Machine-learning estimates (not first-principles results):

- solid solution of selenium in copper at a temperature of 500 K: ML-r2SCAN free energy of grain boundary segregation -0.83 eV
- Ra4Sr2Hf5TiO18 (P-3m1): ML-r2SCAN total (electronic + ionic) dielectric constant 65.5
- amorphous Si72Hf23Ca5 oxynitride with 11% N: ML-r2SCAN with HSE06's shift (remark: a learned potential made the glass; this method failed a lab check) estimated optical band gap Eg from the Tauc plot 5.36 eV
- Nb3Ir contact to ZnO(0001): ML-r2SCAN with HSE06 band edges (remark: this method failed a lab check) n-type SBH -0.66 eV
- triclinic AgB2PS6 (P1): ML-r2SCAN+rVV10 bulk modulus B0 55 GPa
- Ni3Ge contact to CdZnTe2(001): ML-r2SCAN interface energy per unit area 1.18 J/m²
- GaP(111)B/BeSe(111)A interface: ML-r2SCAN+rVV10 (remark: this method failed a lab check) interface separation energy 1.92 J/m²
- orthorhombic Mn2ScSi2 (Pbcm): ML-r2SCAN Drude plasma energy ħΩ_p 1.63 eV